* Y10In15Ge2Au11 in P-3m1, (01-13) surface: ML-r2SCAN WF 4.00 eV